Learned estimates of DFT results for materials that may not exist.

compound, space group, case, method, remark, (0/−) thermodynamic transition level above the valence band edge [eV]
SnTe2, P21/c, P on Sn's site, ML-HSE06, further charges may be stable, 0.83
ordered Cd0.4Zn0.6Se0.2S0.8, I-4m2, Li dopant on a Cd site, ML-HSE06, further charges may be stable, 0.22
Na2Y4SnSe2S6, C2/m, N dopant on a S site, ML-HSE06, further charges may be stable, 0.19
Ba4MgSi2N6, Fddd, Fe dopant on a Si site, ML-r2SCAN with HSE06 band edges, further charges may be stable, 1.62
BaCaSiO4, P3, O self-interstitial, ML-r2SCAN with HSE06 band edges, further charges may be stable, 2.66
Ga4TiO8, C2/m, Mn on Ga's site, ML-r2SCAN with HSE06 band edges, further charges may be stable, 2.99
Pb2ZrO6, Pbcn, Zr on Pb's site, ML-r2SCAN with HSE06 band edges, further charges may be stable, 2.75
CaTe, Fm-3m, Ag dopant on a Ca site, ML-HSE06, further charges may be stable, 0.21
CuCd2AlS4, I-42m, P on S's site, ML-r2SCAN with HSE06 band edges, further charges may be stable, 1.11
Ba3AlF9, Pnma, Cl on F's site, ML-HSE06, further charges may be stable, 7.32
Ba3(AsO4)2, R-3m, Mo dopant on an As site, ML-r2SCAN with HSE06 band edges, further charges may be stable, 5.41
MoWSe2S5, P-6m2, S on W's site, ML-r2SCAN+rVV10 with HSE06 band edges, further charges may be stable, 0.92